Machine-learning estimates:

When HfSc4SnO10 (space group C2/m) is calculated with ML-DFT-r2SCAN, the single-crystal elastic constant C12 is 121 GPa. We ran ML-DFT-r2SCAN on tetragonal Co1 Mn1 Ta2 (space group P4/mmm) and found that its single-crystal elastic constant C12 is 152 GPa.